| compound | space group | system | functional | specific surface energy [J/m^2] |
|---|---|---|---|---|
| Ca2GaV(113) surface | #40 | - | ML-r2SCAN | 0.8 |
| In4La3Ni7Zn2(10-10) surface | #156 | - | ML-r2SCAN | 1.2 |
| BaIrSb2 | Cmcm | (001) surface | ML-r2SCAN+rVV10 | 0.8 |
| Ba2Rh2Ni4P5 | I4/mmm | (105) surface | ML-r2SCAN | 0.9 |
| Fe4MoSi3(001) surface | #140 | - | ML-r2SCAN | 2.0 |
| La2Zn3Ga3Au3 | P-62m | (0001) surface | ML-r2SCAN | 1.1 |
| NbVW6(211) surface | #123 | - | ML-r2SCAN | 3.6 |
| Pd2CoS4 | Fd-3m | (310) surface | ML-r2SCAN+U+rVV10 | 1.0 |